Rough figures, taken from calculations and perturbed at random

Within approximate HSE06, Au at a site normally held by Si adjacent to substitutional Te on the Si site in Si-I is found to have an energy released by the reaction Au_Si(-1) + Te_Si(0) → Au_Si–Te_Si(-1) of 1.99 eV. One Cl atom in place of a host O atom in the first coordination shell of the Zr_Al substitutional defect in alpha-Al2O3 was studied in approximate HSE06, where its ε(+2/+1) referenced to the valence band edge equals 5.12 eV. Within approximate HSE06, a complex of a Cl_C substitution and Ga substituting for Si in 4H-SiC is found to have a binding energy for all-neutral constituents of 3.81 eV. The C_O substitutional defect paired with substitutional F on the O site at nearest-neighbour distance in β-Ga2O3 [C2/m] was studied in approximate HSE06 (remark: the host may rearrange around C_O–F_O(+3)), where its +3/+1 ionization level above the VBM equals 1.89 eV. Within approximate HSE06, gallium at a titanium site paired with niobium substituting for titanium in rutile TiO2 (remark: sensitive to the host's soft mode) is found to have a binding energy with the Fermi level at the host's own trapped electron's level of -0.08 eV. A Ca atom occupying a Ga site next to a Sc atom occupying a Ga site in wurtzite GaN was studied in approximate HSE06, where its E_B (neutral) equals -0.08 eV. Within approximate HSE06, Al on the Hf site next to a H interstitial in polar orthorhombic HfO2 is found to have a location of ε(0/-2) above the valence band edge of 4.25 eV. The interstitial K atom in the +1 charge state in GaSb (zinc-blende) was studied in approximate r2SCAN, where its activation energy for migration (in all three dimensions) equals 1.23 eV. Within approximate HSE06, migration of interstitial calcium in C [Fd-3m] (diamond-cubic, charge +2, unpaired electrons: 2) (remark: In r2SCAN a form with the displaced host atom further from the guest, or the host further rearranged, lies up to 0.6 eV below the lowest compact form; If the spin changes on the way, to 0 unpaired electrons, the barrier in r2SCAN could be as low as 2.29 eV, or lower if opposite spins part; If the spin changes on the way, to 0 unpaired electrons, the barrier in HSE06 could be as low as 2.50 eV, or lower if opposite spins part) is found to have an energy barrier for diffusion (excluding formation) (in all three dimensions) of 2.94 eV. The nearest-neighbour configuration of B occupying one Si site and substitutional Mg on the Si site in α-quartz SiO2 [P3221] was studied in approximate HSE06 (remark: the host may rearrange around B_Si–Mg_Si(+2)), where its depth of the +2/0 level below the CBM equals 8.14 eV. Within approximate HSE06, Te substituting for As paired with a vacant In site in In0.5Ga0.5As, with In and Ga in alternate (001) planes (the real alloy is mostly random) (remark: v_In can rearrange into a lower defect) is found to have a binding energy (positive if they attract) (between neutral defects) of 1.68 eV. S_int^+2 in ZrSiO4 (zircon-type) was studied in approximate HSE06, where its migration energy (along [0 0 1]) equals 1.43 eV. The Ga_Ni-V_Ni pair in Ni (fcc) was studied in approximate r2SCAN, where its activation energy for migration (in all three dimensions) equals 1.25 eV. Interstitial N directly beside one N atom in an interstitial position in wurtzite AlN was studied in approximate HSE06 (remark: the host may rearrange around N_i–N_i(-4); N_i–N_i(-4) may not be converged), where its -2/-4 ionization level above the VBM equals 4.94 eV. Within approximate HSE06, the Y_Zr-Y_Zr pair in monoclinic ZrO2 is found to have a neutral complex dissociation energy of 1.36 eV. Within approximate HSE06, interstitial Br diffusion in Si3N4 [P63/m] (β-phase, charge +1) is found to have a long-range migration barrier (along [0 0 1]) of 0.24 eV.